Task: estimate the ML-r²SCAN result for amorphous SiO2/HfO2 with an oxide layer of Th (remark: a learned potential made the glass; this method failed a lab check; the HfO2 is largely crystalline).
Answer: threshold shift -0.413 V

Q: What does ML-r²SCAN give for an amorphous SiO2/HfO2 gate stack with 75% Pm–25% Po oxide dipole layer (remark: a learned potential made the glass; this method failed a lab check; the HfO2 is largely crystalline)?
A: The threshold shift is -0.757 V.

Q: What does ML-r²SCAN give for an amorphous SiO2/HfO2 gate stack with 75% Ag–25% Ta oxide dipole layer (remark: a learned potential made the glass; this method failed a lab check; the HfO2 is largely crystalline)?
A: The threshold shift is -0.857 V.

Q: What does ML-r²SCAN give for an amorphous SiO2/HfO2 gate stack with 75% Ga–25% P oxide dipole layer (remark: a learned potential made the glass; this method failed a lab check; the HfO2 is largely crystalline)?
A: The threshold shift is -0.002 V.

Task: estimate the ML-r²SCAN result for an amorphous SiO2/HfO2 gate stack with 50% Tc–50% Y oxide dipole layer (remark: a learned potential made the glass; this method failed a lab check; the HfO2 is largely crystalline).
Answer: threshold shift -0.296 V

Task: estimate the ML-r²SCAN result for amorphous SiO2/HfO2 with an oxide layer of 75% Al and 25% In (remark: a learned potential made the glass; this method failed a lab check; the HfO2 is largely crystalline).
Answer: threshold shift 0.093 V

Task: estimate the ML-r²SCAN result for amorphous SiO2/HfO2 with an oxide layer of 50% In and 50% Ta (remark: a learned potential made the glass; this method failed a lab check; the HfO2 is largely crystalline).
Answer: threshold shift -0.124 V

Task: estimate the ML-r²SCAN result for an amorphous SiO2/HfO2 gate stack with 75% Ge–25% Eu oxide dipole layer (remark: a learned potential made the glass; this method failed a lab check; the HfO2 is largely crystalline).
Answer: threshold shift -0.176 V

Q: What does ML-r²SCAN give for an amorphous SiO2/HfO2 stack with an oxide layer whose cations are 50% germanium and 50% ytterbium at a combined areal density of 10.9×10¹⁴ cm⁻² (remark: a learned potential made the glass; this method failed a lab check; the HfO2 is largely crystalline)?
A: The threshold shift is -0.124 V.

Task: estimate the ML-r²SCAN result for an amorphous SiO2/HfO2 gate stack with 75% Nd–25% Ge oxide dipole layer (remark: a learned potential made the glass; this method failed a lab check; the HfO2 is largely crystalline).
Answer: threshold shift -0.460 V

Q: What does ML-r²SCAN give for an amorphous SiO2/HfO2 gate stack with 75% Ba–25% Ta oxide dipole layer (remark: a learned potential made the glass; this method failed a lab check; the HfO2 is largely crystalline)?
A: The threshold shift is -1.123 V.

Q: What does ML-r²SCAN give for an amorphous SiO2/HfO2 gate stack with 50% B–50% Yb oxide dipole layer (remark: a learned potential made the glass; this method failed a lab check; the HfO2 is largely crystalline)?
A: The threshold shift is -0.196 V.

Task: estimate the ML-r²SCAN result for an amorphous SiO2/HfO2 gate stack with 75% Sc–25% Ba oxide dipole layer (remark: a learned potential made the glass; this method failed a lab check; the HfO2 is largely crystalline).
Answer: threshold shift -0.560 V

Task: estimate the ML-r²SCAN result for an amorphous SiO2/HfO2 gate stack with 50% Sn–50% Mg oxide dipole layer (remark: a learned potential made the glass; this method failed a lab check; the HfO2 is largely crystalline).
Answer: threshold shift -0.170 V

Q: What does ML-r²SCAN give for amorphous SiO2/HfO2 with a dipole layer of Sn oxide (remark: a learned potential made the glass; this method failed a lab check; the HfO2 is largely crystalline)?
A: The threshold shift is -0.016 V.

Task: estimate the ML-r²SCAN result for amorphous SiO2/HfO2 with an oxide layer of 50% Gd and 50% Nb, at 10.9×10¹⁴ cations/cm² (remark: a learned potential made the glass; this method failed a lab check; the HfO2 is largely crystalline).
Answer: threshold shift -0.208 V

Task: estimate the ML-r²SCAN result for an amorphous SiO2/HfO2 gate stack with 50% Bi–50% Mg oxide dipole layer (remark: a learned potential made the glass; this method failed a lab check; the HfO2 is largely crystalline).
Answer: threshold shift -0.590 V

Q: What does ML-r²SCAN give for an amorphous SiO2/HfO2 gate stack with 75% Mo–25% Mg oxide dipole layer (remark: a learned potential made the glass; this method failed a lab check; the HfO2 is largely crystalline)?
A: The threshold shift is -0.246 V.

Task: estimate the ML-r²SCAN result for an amorphous SiO2/HfO2 gate stack with 75% Ca–25% Ra oxide dipole layer (remark: a learned potential made the glass; this method failed a lab check; the HfO2 is largely crystalline).
Answer: threshold shift -0.991 V

Q: What does ML-r²SCAN give for an amorphous SiO2/HfO2 gate stack with 75% Bi–25% Sr oxide dipole layer (remark: a learned potential made the glass; this method failed a lab check; the HfO2 is largely crystalline)?
A: The threshold shift is -0.902 V.

Q: What does ML-r²SCAN give for an amorphous SiO2/HfO2 gate stack with 75% Ti–25% La oxide dipole layer (remark: a learned potential made the glass; this method failed a lab check; the HfO2 is largely crystalline)?
A: The threshold shift is -0.219 V.

Task: estimate the ML-r²SCAN result for an amorphous SiO2/HfO2 gate stack with 50% Pr–50% Ta oxide dipole layer (remark: a learned potential made the glass; this method failed a lab check; the HfO2 is largely crystalline).
Answer: threshold shift -0.326 V

Q: What does ML-r²SCAN give for an amorphous SiO2/HfO2 gate stack with 75% Gd–25% Rb oxide dipole layer (remark: a learned potential made the glass; this method failed a lab check; the HfO2 is largely crystalline)?
A: The threshold shift is -0.857 V.

Q: What does ML-r²SCAN give for amorphous SiO2/HfO2 with an oxide layer of 75% Li and 25% Ge (remark: a learned potential made the glass; this method failed a lab check; the HfO2 is largely crystalline)?
A: The threshold shift is -0.713 V.

Task: estimate the ML-r²SCAN result for an amorphous SiO2/HfO2 gate stack with 75% Ce–25% Ag oxide dipole layer (remark: a learned potential made the glass; this method failed a lab check; the HfO2 is largely crystalline).
Answer: threshold shift -0.571 V

Task: estimate the ML-r²SCAN result for an amorphous SiO2/HfO2 gate stack with 50% B–50% V oxide dipole layer (remark: a learned potential made the glass; this method failed a lab check; the HfO2 is largely crystalline).
Answer: threshold shift -0.195 V

Q: What does ML-r²SCAN give for an amorphous SiO2/HfO2 gate stack with 50% Li–50% U oxide dipole layer (remark: a learned potential made the glass; this method failed a lab check; the HfO2 is largely crystalline)?
A: The threshold shift is -0.594 V.

Q: What does ML-r²SCAN give for an amorphous SiO2/HfO2 gate stack with 50% W–50% Y oxide dipole layer (remark: a learned potential made the glass; this method failed a lab check; the HfO2 is largely crystalline)?
A: The threshold shift is -0.237 V.

Task: estimate the ML-r²SCAN result for an amorphous SiO2/HfO2 stack with an oxide layer whose cations are 50% vanadium and 50% indium at a combined areal density of 3.6×10¹⁴ cm⁻² (remark: a learned potential made the glass; this method failed a lab check; the HfO2 is largely crystalline).
Answer: threshold shift -0.146 V

Task: estimate the ML-r²SCAN result for an amorphous SiO2/HfO2 gate stack with 75% V–25% Dy oxide dipole layer (remark: a learned potential made the glass; this method failed a lab check; the HfO2 is largely crystalline).
Answer: threshold shift -0.215 V

Q: What does ML-r²SCAN give for an amorphous SiO2/HfO2 gate stack with 3.6×10¹⁴ cations/cm² in its ScO_x dipole layer (remark: a learned potential made the glass; this method failed a lab check; the HfO2 is largely crystalline)?
A: The threshold shift is -0.118 V.

Q: What does ML-r²SCAN give for an amorphous SiO2/HfO2 gate stack with 3.6×10¹⁴ cations/cm² in its TmO_x dipole layer (remark: a learned potential made the glass; this method failed a lab check; the HfO2 is largely crystalline)?
A: The threshold shift is -0.244 V.